Estimates for ideal, clean interfaces

* P63/mmc VP(10-10) on Cmcm TiSi2(001): surrogate r2SCAN+rVV10 work of separation 2.2 J/m²
* R-3c LaCuO3(01-12) on P42/n Hf3Ge(110): surrogate r2SCAN+rVV10 work of separation 9.5 J/m²